MnSe4O14 (#14), (1 1 -1) slab by ML-r2SCAN+rVV10 → ionization potential (IP) 8.85 eV
HgMg2Te3 (#36), (1 1 0) slab by ML-RPBE → adsorption energy of atomic hydrogen at the GGA-RPBE level 1.34 eV
KSrBiBr6 (#163) by ML-r2SCAN+rVV10 → m_e* 2.13 m₀
Sr2Cu4BiSb3 (#115) by ML-DFT (r2SCAN) → plasma energy ħω_p 4.33 eV